Values estimated by a neural network for possibly hypothetical materials (not calculations):

When H(i) in beta-NbBiO4 is calculated with ML-DD-RSH-CAM (remark: further charges may be stable), the transition level above valence band (0/-1) is 4.04 eV.
We ran ML-DFT (r2SCAN) on the (10-10) surface of NaNbO3 [R-3c] and found that its ionization potential is 6.08 eV.
We ran ML-r2SCAN+rVV10 on amorphous LaBGaOx (La:B:Ga = 69:21:10) (remark: a learned potential made the glass) and found that its formation energy is -3.39 eV/atom.
We ran ML-RPBE on the (0001) facet of Ga2Pd4Ge5 [R-3m, rhombohedral] and found that its adsorption energy of C by RPBE is 4.22 eV.
When Imm2 SrSi6N8(010)/Cm ScAl3N4(010) [wurtzite (11-20)] is calculated with ML-r2SCAN+rVV10 (remark: this method failed a lab check), the work of separation is 2.41 J/m².
We ran ML-r2SCAN+rVV10 with HSE06 band edges on the Fm-3m TiC(100)/P-43m Cu3VS4(110) interface (remark: this method failed a lab check) and found that its electron barrier is 1.14 eV.
When Pa3InO9 [C2/c, monoclinic] is calculated with ML-DFT (r2SCAN), the formation energy is -3.46 eV per atom.
When amorphous germanium tantalum barium oxynitride (Ge0.78Ta0.13Ba0.09O1.613N0.241) is calculated with ML-r2SCAN with HSE06's shift (remark: a learned potential made the glass; this method failed a lab check), the predicted Tauc gap is 4.13 eV.